# Approximate values from a learned model for materials that may not exist (not calculations)

## monoclinic Bi2W3S2 (Pm, #6)
ML-r²SCAN+rVV10 results
bulk modulus B_0: 60 GPa

## (100)-oriented monoclinic IrCu2Fe4O11 surface (P21/c, #14)
ML-r²SCAN+U results
γ_surf: 1.27 J/m^2